formula & symmetry & system & method & remark & result \\
\hline
BaTaCo$_{2}$Sb$_{2}$ & I4/mmm & - & ML-r²SCAN & - & unscreened plasma frequency 2.5 eV \\
ordered AgIn$_{0.5}$Al$_{0.5}$Se$_{2}$ & I$\bar{4}$ & Sn substituting for In (Sn$_\text{In}$), at the allowed chemical potentials that minimize its formation energy & ML-r2SCAN+rVV10 with HSE06 band edges & further charges may be stable & midgap formation energy 0.4 eV \\